These calculated values have been blurred a little, so none is exact

monoclinic HfO2 [P21/c], F on O's site next to N on O's site
functional: approximate HSE06
remark: F_O–N_O(+6) may not be converged
transition level (5+/6+) above Ev: 0.13 eV

germanium-I, Si–H complex (Si_Ge–H_i)
functional: approximate HSE06
complex binding energy (energy released on pairing) for Si_Ge^{0} + H_i^{+} ⇌ (Si_Ge–H_i)^{+}: -0.32 eV

β-gallium oxide, In–N complex (In_Ga–N_O)
functional: approximate HSE06
remark: In_Ga–N_O(+5) can rearrange into a lower defect; the host may rearrange around In_Ga–N_O(+5); In_Ga–N_O(+5) may not be converged; In_Ga–N_O(+4) can rearrange into a lower defect; In_Ga–N_O(+4) has rearranged away from the named sites; In_Ga–N_O(+4) may not be converged; the host may rearrange around In_Ga–N_O(+4)
transition level (4+/5+) below Ec: 3.47 eV

zinc-blende ZnS, P_i diffusion, q = -1
functional: approximate r2SCAN
E_mig for 3D diffusion: 0.67 eV

C-type yttrium oxide, F–vacancy complex (F_O–V_O)
functional: approximate HSE06
complex binding energy (energy released on pairing) for F_O^{-} + V_O^{-} ⇌ (F_O–V_O)^{2-}: 0.14 eV

θ-alumina [#12], Si–vacancy complex (Si_Al–V_Al)
functional: approximate HSE06
remark: v_Al(-3) may not be converged
complex binding energy (energy released on pairing) for Si_Al^{+} + V_Al^{3-} ⇌ (Si_Al–V_Al)^{2-}: 1.88 eV

IGZO [#10], Si–F complex (Si_Ga–F_i), ordered alloy
functional: approximate HSE06
remark: Si_Ga–F_i(0) can rearrange into a lower defect; Si_Ga–F_i can rearrange into a lower defect; F_i can rearrange into a lower defect
complex binding energy (energy released on pairing) for neutral defects: 2.59 eV

beta-silicon carbide, C–C complex (C_Si–C_Si)
functional: approximate HSE06
complex binding energy (energy released on pairing) for C_Si^{0} + C_Si^{0} + 2 h⁺ ⇌ (C_Si–C_Si)^{2+}: -0.15 eV

monoclinic zirconia, Sc–Si complex (Sc_Zr–Si_Zr)
functional: approximate HSE06
acceptor level (−/0) above Ev: 0.94 eV

α-quartz SiO2 [P3221], C on Si's site next to Sn on Si's site
functional: approximate HSE06
donor level (0/+) above Ev: 0.84 eV

β-silicon nitride [#176], vacancy on the N sublattice
functional: approximate HSE06
transition level (+/3+) above Ev: 0.05 eV

hexagonal La2O3 [P-3m1], Sr on La's site next to Zr on La's site
functional: approximate HSE06
remark: the host may rearrange around Sr_La–Zr_La(-1)
acceptor level (−/0) above Ev: 5 eV

zinc-blende indium phosphide [#216], interstitial H
functional: approximate HSE06
transition level (−/+) above Ev: 1.68 eV

zinc-blende ZnSe, Zr_i diffusion, q = +2, unpaired electrons: 2
functional: approximate r2SCAN
remark: The search reached its limit of time before it had tried every likely hop, so a lower path is likelier than usual; If the spin changes on the way, to 0 unpaired electrons, the barrier in r2SCAN could be as low as 0.74 eV; If the spin changes on the way, to 0 unpaired electrons, the barrier in HSE06 could be as low as 0.90 eV
E_mig for 3D diffusion: 1.53 eV

rhombohedral yttrium oxyfluoride, Be_i diffusion, q = +2
functional: approximate r2SCAN
barrier to migration along the (0 0 1) plane: 0.71 eV

zinc-blende gallium arsenide [#216], Cu–S complex (Cu_Ga–S_As)
functional: approximate HSE06
acceptor level (−/0) above Ev: 0.6 eV

w-aluminum nitride, Ca–S complex (Ca_Al–S_N)
functional: approximate HSE06
complex binding energy (energy released on pairing) for n-type limit, EF = Ec: 0.31 eV

BN [P63/mmc], S migration by the interstitial mechanism, hexagonal, charge -2
functional: approximate r2SCAN
barrier to migration along the (0 0 1) plane: 0.49 eV

wurtzite zinc oxide, F–Na complex (F_O–Na_Zn)
functional: approximate HSE06
remark: a level of Na_Zn may be missing
complex binding energy (energy released on pairing) for F_O^{+} + Na_Zn^{-} ⇌ (F_O–Na_Zn)^{0}: 1.16 eV

zircon-type hafnium silicate, P–Ti complex (P_Si–Ti_Hf)
functional: approximate HSE06
complex binding energy (energy released on pairing) for P_Si^{-} + Ti_Hf^{2-} ⇌ (P_Si–Ti_Hf)^{3-}: 0.3 eV

alpha-quartz GeO2 [P3121], P on Ge's site next to Y on Ge's site
functional: approximate HSE06
remark: Y_Ge can rearrange into a lower defect
complex binding energy (energy released on pairing) for P_Ge^{+} + Y_Ge^{-} ⇌ (P_Ge–Y_Ge)^{0}: 1.58 eV

ordered Hf0.5Zr0.5O2 [#7], La–Ta complex (La_Zr–Ta_Hf), ordered alloy
functional: approximate HSE06
acceptor level (−/0) above Ev: 4.86 eV

cuprite (cuprous oxide), Cl–N complex (Cl_O–N_O)
functional: approximate HSE06
remark: Cl_O–N_O(-1) has rearranged away from the named sites; Cl_O–N_O can rearrange into a lower defect
acceptor level (−/0) above Ev: 1.49 eV

rutile TiO2 [P42/mnm], F on O's site
functional: approximate HSE06
remark: sensitive to the host's soft mode
donor level (0/+) below Ec: -0.03 eV

zinc-blende cadmium telluride, P_i diffusion, q = -1
functional: approximate HSE06
remark: In r2SCAN, at the highest saddle, a mostly filled level lies 0.28 eV above the host's conduction edge, so with that method's gap the defect may not hold this charge there
E_mig for 3D diffusion: 0.01 eV

rhombohedral perovskite lanthanum aluminate, Ca–vacancy complex (Ca_La–V_O)
functional: approximate HSE06
complex binding energy (energy released on pairing) for p-type limit, EF = Ev: -0.2 eV